Surrogate-model predictions

{"compound": "zinc-blende GaSb", "space_group": "F-43m", "system": "Te on Sb's site next to interstitial Cu", "method": "ML-predicted HSE", "remark": "shallow levels aren't counted", "(0/+2) charge transition level above the VBM [eV]": 0.62}
{"compound": "wurtzite GaN", "space_group": "P6₃mc, hexagonal", "system": "La incorporated on the Ga sublattice complexed with Fe incorporated on the Ga sublattice", "method": "ML-HSE", "remark": "shallow levels aren't counted", "(0/+1) charge transition level above the VBM [eV]": 0.49}
{"compound": "monoclinic InGaZnO₄", "space_group": "P2/m, monoclinic", "system": "O self-interstitial complexed with an In-site vacancy, an ordered alloy", "method": "surrogate HSE", "remark": "shallow levels aren't counted", "(-2/-1) charge transition level above the VBM [eV]": 1.76}
{"compound": "bixbyite In2O3", "space_group": "Ia-3", "system": "Mo on In's site next to Ti on In's site", "method": "ML-estimated HSE", "remark": "shallow levels aren't counted", "(+3/+4) charge transition level above the VBM [eV]": 1.4}
{"compound": "monoclinic ordered Hf₀.₅Zr₀.₅O₂", "space_group": "Pc, monoclinic", "system": "Zn incorporated on the Hf sublattice complexed with Se incorporated on the O sublattice, an ordered alloy", "method": "ML-estimated HSE", "remark": "shallow levels aren't counted", "(-4/-2) charge transition level above the VBM [eV]": 5.55}
{"compound": "monoclinic ZrO₂", "system": "Ga incorporated on the O sublattice complexed with Fe incorporated on the Zr sublattice", "method": "estimated HSE", "remark": "shallow levels aren't counted", "(-1/+1) charge transition level above the VBM [eV]": 3.16}
{"compound": "cubic C", "space_group": "Fd-3m, cubic", "system": "Cl interstitial defect complexed with a substitutional Al atom", "method": "surrogate HSE", "remark": "shallow levels aren't counted", "(0/+1) charge transition level above the VBM [eV]": 0.53}
{"compound": "sphalerite-type CdTe", "system": "Sn incorporated on the Cd sublattice complexed with Ga incorporated on the Cd sublattice", "method": "ML-predicted HSE", "remark": "shallow levels aren't counted", "(+1/+3) charge transition level above the VBM [eV]": 0.63}
{"compound": "wurtzite AlN", "system": "Mn incorporated on the Al sublattice complexed with Mg incorporated on the Al sublattice", "method": "ML-predicted HSE", "remark": "shallow levels aren't counted", "(0/+1) charge transition level above the VBM [eV]": 1.14}
{"compound": "c-Si", "system": "Cu interstitial defect complexed with a substitutional Pd atom", "method": "ML-predicted HSE", "remark": "shallow levels aren't counted", "(0/+1) charge transition level above the VBM [eV]": 0.48}
{"compound": "orthorhombic HfO₂", "space_group": "Pca2₁, orthorhombic", "system": "Sr incorporated on the Hf sublattice complexed with Mn incorporated on the Hf sublattice", "method": "ML-HSE", "remark": "shallow levels aren't counted", "(-3/-2) charge transition level above the VBM [eV]": 2.49}
{"compound": "beta-Ga2O3", "space_group": "C2/m", "system": "Fe on Ga's site next to interstitial N", "method": "ML-estimated HSE", "remark": "shallow levels aren't counted", "(0/+1) charge transition level above the VBM [eV]": 2.18}
{"compound": "c-BN", "system": "B-site vacancy complexed with Zn incorporated on the B sublattice", "method": "ML-HSE", "remark": "shallow levels aren't counted", "(-2/-1) charge transition level above the VBM [eV]": 2.88}
{"compound": "beta-Si₃N₄", "system": "Mg incorporated on the Si sublattice complexed with Fe incorporated on the Si sublattice", "method": "surrogate HSE", "remark": "shallow levels aren't counted", "(-2/-1) charge transition level above the VBM [eV]": 1.59}
{"compound": "cubic ZnS", "system": "S-site vacancy complexed with Ge incorporated on the Zn sublattice", "method": "ML-predicted HSE", "remark": "shallow levels aren't counted", "(0/+2) charge transition level above the VBM [eV]": 1.65}
{"compound": "4H-SiC", "space_group": "P63mc", "system": "Mg on Si's site next to interstitial N", "method": "ML-HSE", "remark": "shallow levels aren't counted", "(-1/0) charge transition level above the VBM [eV]": 1.27}
{"compound": "B4 ZnO", "system": "Be interstitial defect complexed with Ta incorporated on the Zn sublattice", "method": "estimated HSE", "remark": "shallow levels aren't counted", "(+4/+5) charge transition level above the VBM [eV]": 1.22}
{"compound": "CuAu-I ordered In₀.₅Ga₀.₅As", "system": "In-site vacancy complexed with Br incorporated on the As sublattice, an ordered alloy", "method": "estimated HSE", "remark": "shallow levels aren't counted", "(-1/0) charge transition level above the VBM [eV]": 0.44}
{"compound": "cubic ZnSe", "system": "Se self-interstitial complexed with C incorporated on the Se sublattice", "method": "ML-estimated HSE", "remark": "shallow levels aren't counted", "(+1/+2) charge transition level above the VBM [eV]": 0.2}
{"compound": "hexagonal La₂O₃", "space_group": "P-3m1, trigonal", "system": "O-site vacancy complexed with Cd incorporated on the La sublattice", "method": "ML-HSE", "remark": "shallow levels aren't counted", "(-1/0) charge transition level above the VBM [eV]": 4.02}
{"compound": "α-quartz SiO₂", "system": "P incorporated on the Si sublattice complexed with As incorporated on the O sublattice", "method": "ML-HSE", "remark": "shallow levels aren't counted", "(-2/0) charge transition level above the VBM [eV]": 6.81}
{"compound": "theta-Al₂O₃", "space_group": "C2/m, monoclinic", "system": "Al-site vacancy complexed with Sc incorporated on the Al sublattice", "method": "surrogate HSE", "remark": "shallow levels aren't counted", "(-1/0) charge transition level above the VBM [eV]": 1.17}
{"compound": "rhombohedral perovskite LaAlO₃", "system": "W incorporated on the Al sublattice complexed with B incorporated on the La sublattice", "method": "surrogate HSE", "remark": "shallow levels aren't counted", "(+1/+2) charge transition level above the VBM [eV]": 3.38}
{"compound": "2H-MoS2", "space_group": "P63/mmc", "system": "Ca on Mo's site next to Sn on Mo's site", "method": "ML-HSE", "remark": "shallow levels aren't counted", "(-1/0) charge transition level above the VBM [eV]": 0.3}
{"compound": "ZB InP", "system": "Ga incorporated on the In sublattice complexed with Cl incorporated on the P sublattice", "method": "surrogate HSE", "remark": "shallow levels aren't counted", "(0/+1) charge transition level above the VBM [eV]": 1.05}
{"compound": "sinoite (Si₂N₂O)", "system": "O self-interstitial complexed with a Si-site vacancy", "method": "surrogate HSE", "remark": "shallow levels aren't counted", "(-1/0) charge transition level above the VBM [eV]": 2.73}
{"compound": "cubic Y₂O₃", "space_group": "Ia-3, cubic", "system": "Cu interstitial defect complexed with a C interstitial defect", "method": "estimated HSE", "remark": "shallow levels aren't counted", "(-3/-1) charge transition level above the VBM [eV]": 5.4}
{"compound": "rutile TiO2", "space_group": "P42/mnm", "system": "I on O's site next to Sc on Ti's site", "method": "ML-predicted HSE", "remark": "shallow levels aren't counted", "(0/+2) charge transition level above the VBM [eV]": 0.74}
{"compound": "tetragonal GeO₂", "system": "C interstitial defect complexed with Cu incorporated on the Ge sublattice", "method": "surrogate HSE", "remark": "shallow levels aren't counted", "(-2/-1) charge transition level above the VBM [eV]": 3.55}
{"compound": "MgO", "space_group": "Fm-3m", "system": "F on O's site next to In on Mg's site", "method": "ML-predicted HSE", "remark": "shallow levels aren't counted", "(0/+1) charge transition level above the VBM [eV]": 5.73}
{"compound": "2H-WS2", "space_group": "P63/mmc", "system": "Hf on W's site next to Mg on W's site", "method": "estimated HSE", "remark": "shallow levels aren't counted", "(-2/-1) charge transition level above the VBM [eV]": 0.74}
{"compound": "ceria (CeO2)", "space_group": "Fm-3m", "system": "As on O's site next to interstitial Li", "method": "surrogate HSE", "remark": "shallow levels aren't counted", "(0/+2) charge transition level above the VBM [eV]": 1.9}